Values estimated by a neural network for materials that may not exist:

[ML-r2SCAN+rVV10] Ca5 Sn9 in Fdd2: elastic constant (C11) = 71 GPa
[ML-DFT (r2SCAN)] F4 Ge10 Ti1 in I4/mmm: elastic constant (C11) = 130 GPa
[ML-DFT (r2SCAN)] Au2 B9 Ge12 H4 in Amm2: elastic constant (C11) = 180 GPa
[ML-DFT (r2SCAN)] C1 Ce1 P2 in R-3m: elastic constant (C11) = 155 GPa
[ML-DFT (r2SCAN)] Y5ZrAg4 in P4/mmm: elastic constant (C11) = 102 GPa
[ML-r2SCAN+rVV10] P4 Si2 Sr3 in C2/c: elastic constant (C11) = 106 GPa
[ML-DFT (r2SCAN)] Li4 Y9 in I4/m: elastic constant (C11) = 50 GPa
[ML-DFT (r2SCAN)] B3 Ni1 Sc1 in P3m1: elastic constant (C11) = 453 GPa
[ML-DFT (r2SCAN)] Cu5 Sc9 Si10 Ti2 Y9 in P1: elastic constant (C11) = 150 GPa
[ML-r2SCAN+rVV10] AlGaTeS2 in P21/m: elastic constant (C11) = 55 GPa
[ML-DFT (r2SCAN)] Al1 Lu3 O6 in R-3: elastic constant (C11) = 298 GPa
[ML-r2SCAN+rVV10] Cu2 S3 Sn2 Te3 in P2_1/m: elastic constant (C11) = 58 GPa
[ML-DFT (r2SCAN)] Ba1 Cu1 Mg2 S4 in P-1: elastic constant (C11) = 88 GPa
[ML-DFT (r2SCAN)] Ge2 Mg1 Ni1 in Cmcm: elastic constant (C11) = 151 GPa
[ML-DFT (r2SCAN)] Ba3NbO6 in P1: elastic constant (C11) = 128 GPa
[ML-DFT (r2SCAN)] Rb2TiSe3 in C2/m: elastic constant (C11) = 35 GPa
[ML-DFT (r2SCAN)] Pt2 Rh1 Ta1 in P6_222: elastic constant (C11) = 436 GPa
[ML-r2SCAN+rVV10] Al3 Bi1 Cl3 in I4_132: elastic constant (C11) = 36 GPa
[ML-DFT (r2SCAN)] V3Se4 in P63/m: elastic constant (C11) = 85 GPa
[ML-r2SCAN+rVV10] Li1 Pb5 Rh4 in I4/m: elastic constant (C11) = 145 GPa
[ML-DFT (r2SCAN)] WCo2B2 in I4/mmm: elastic constant (C11) = 532 GPa
[ML-DFT (r2SCAN)] Sr2 Ta1 Zn7 in P-4m2: elastic constant (C11) = 97 GPa
[ML-DFT (r2SCAN)] Ir3 Rh1 Si4 in Im-3: elastic constant (C11) = 387 GPa
[ML-DFT (r2SCAN)] Au1 Rh1 V1 in R-3m: elastic constant (C11) = 294 GPa